# Neural-network predictions (not first-principles results)

InxAl1−xN (x = 0.3125)/AlN heterojunction on a (0001) Al0.75Ga0.25N substrate
functional: ML-HSE06 with spin–orbit coupling
remark: this method failed a lab check
valence-band offset (first layer minus the second layer): 0.74 eV

Al0.125Ga0.875As0.5625Sb0.4375/In0.0625Al0.1875Ga0.75As0.25Sb0.75 heterojunction on a (110) In0.1875Ga0.8125Sb substrate
functional: ML-HSE06 with spin–orbit coupling
remark: this method failed a lab check
valence-band offset (first layer minus the second layer): -0.04 eV

Cd0.125Mg0.875S/Al0.25Ga0.75As0.5625Sb0.4375 on GaAs(110)
functional: ML-HSE06 with spin–orbit coupling
remark: this method failed a lab check
valence-band offset (first layer minus the second layer): -2.49 eV

Zn0.5625Cd0.4375Se/Zn0.3125Cd0.1875Mg0.5Se0.75Te0.25 on Ge(110)
functional: ML-HSE06 with spin–orbit coupling
remark: this method failed a lab check
valence-band offset (first layer minus the second layer): -0.15 eV

AlAs0.3125P0.6875/InP on In0.375Al0.625As(001)
functional: ML-HSE06 with spin–orbit coupling
remark: this method failed a lab check
valence-band offset (first layer minus the second layer): -0.14 eV

InAs0.4375P0.5625/In0.375Al0.625As0.75P0.25 on InP(110)
functional: ML-HSE06 with spin–orbit coupling
remark: this method failed a lab check
valence-band offset (first layer minus the second layer): 0.18 eV

AlxGa1−xSb (x = 0.3125)/InxAl1−xAs (x = 0.8125) heterojunction on a (001) InAs0.25P0.75 substrate
functional: ML-HSE06 with spin–orbit coupling
remark: this method failed a lab check
valence-band offset (first layer minus the second layer): 0.74 eV

In0.4375Al0.1875Ga0.375As0.625P0.375/InxGa1−xAs (x = 0.0625) heterojunction on a (001) GaAs substrate
functional: ML-HSE06 with spin–orbit coupling
remark: this method failed a lab check
valence-band offset (first layer minus the second layer): -0.19 eV